Machine-learning estimates, not calculations

Within surrogate r2SCAN+rVV10, a cubic ScPd3(110)/orthorhombic BaPdS2(110) stack (remark: this method failed a lab check: work of separation) is found to have a work of separation per unit area of 1.67 J/m^2.

a cubic La(110)/cubic TiIr3(110) stack was studied in surrogate r2SCAN+rVV10, where its work of separation per unit area equals 4.46 J/m^2.

Ru(0001)/RuO2(100) was studied in surrogate r2SCAN+rVV10 (remark: this method has passed no lab check, and failed one on pairs that react), where its interface separation energy equals 2.94 J/m^2.

Within surrogate r2SCAN+rVV10, Os(0001)/BeO(10−10) (remark: this method failed a lab check: a work of adhesion's change between two substrates) is found to have an interface separation energy of 1 J/m^2.

Within surrogate r2SCAN+rVV10, a tetragonal TiAl(110)/antiperovskite Ti3AlN(100) stack is found to have a work of separation per unit area of 4.2 J/m^2.

Within surrogate r2SCAN+rVV10, a tetragonal SnO2(100)/trigonal CaCd2Sb2(0001) stack is found to have a work of separation per unit area of 0.68 J/m^2.

Within surrogate r2SCAN+rVV10, a tetragonal Mo5Si3(101)/tetragonal NbPd3(101) stack is found to have a work of separation per unit area of 4.74 J/m^2.

Within surrogate r2SCAN+rVV10, a L12 NbRh3(110)/CrB-type TaB(010) stack is found to have a work of separation per unit area of 5.77 J/m^2.

a fcc Rh(100)/hexagonal Ti5Si3(0001) stack was studied in surrogate r2SCAN+rVV10, where its work of separation per unit area equals 5.28 J/m^2.

a trigonal NiTe2(0001)/tetragonal AgGaS2(101) stack was studied in surrogate r2SCAN+rVV10 (remark: this method failed a lab check: work of separation), where its work of separation per unit area equals 0.44 J/m^2.

Within surrogate r2SCAN+rVV10, a tetragonal AgYTe2(001)/rhombohedral AlF3(01-12) stack is found to have a work of separation per unit area of 0.92 J/m^2.

Within surrogate r2SCAN+rVV10, Nb(110)/LaPO4(001) (remark: this method failed a lab check: a work of adhesion's change between two substrates) is found to have an interface separation energy of 1.18 J/m^2.